# Approximate values from a learned model

| Compound | Symmetry | System | Theory | Remark | Result |
|---|---|---|---|---|---|
| MgLiK2Cl5 | Pmna, orthorhombic | - | ML-r²SCAN+rVV10 | - | formation energy -2.23 eV/atom |
| Au2UY2Li4O9 | C2, monoclinic | - | ML-r²SCAN+rVV10 | - | formation energy -2.57 eV/atom |
| Ni2In3 on AlP(001) | - | - | ML-r2SCAN | - | interface energy 1.11 J/m² |
| rock salt-type BaO (110)–CuZn (110) interface | - | - | ML-r²SCAN+rVV10 with HSE06 band edges | - | electron barrier 0.77 eV |
| K3VO3S | P21/m | - | ML-r2SCAN | - | bulk modulus 28.2 GPa |
| Ti4ZnN2 | Cmcm | - | ML-r2SCAN | - | plasma frequency 3.10 eV |
| LaTe on diamond(001) | - | - | ML-r²SCAN with HSE06 band edges | this method failed a lab check | electron barrier 4.17 eV |
| antimony-tellurium-selenium glass (3 at.% Sb, 9 at.% Te and 88 at.% Se) | - | - | ML-r²SCAN+rVV10 | a learned potential made the glass | formation energy 0.09 eV/atom |
| WAg4O5 | C2/c, monoclinic | - | ML-r2SCAN | - | electronic permittivity by r2SCAN 5.88 |
| CaHfO3/LaAl0.5Sc0.5O3 on LaGa0.5Sc0.5O3(001) | - | - | an ML model of a dielectric-dependent hybrid+SOC | this method failed a lab check | electron barrier from the first layer into the second 0.06 eV |
| Ag2Au8Ga | I4/mmm | - | ML-r2SCAN | - | predicted band gap 0.00 eV |
| Cu2FeScNO6 | Cm, monoclinic | copper vacancy defect, growth conditions most conducive to defect formation | ML-r²SCAN with HSE06 band edges | further charges may be stable | formation energy with Fermi level in mid gap 0.25 eV |
| interface between crystalline Mo3NbC4 and amorphous Al2O3 | - | - | ML-r2SCAN | a learned potential made the glass | unrelaxed work of separation 0.90 J/m² |
| AlGaFe4Ta2 | P4/mmm, tetragonal | - | ML-r2SCAN | - | hole mass 0.67 m_e |
| GaCaTe | Cmcm, orthorhombic | - | ML-r²SCAN+rVV10 | - | bulk modulus 38.1 GPa |
| double-layer CoTeCl | - | - | ML-r²SCAN+rVV10 | this method failed a lab check | work of separation 0.306 J/m² |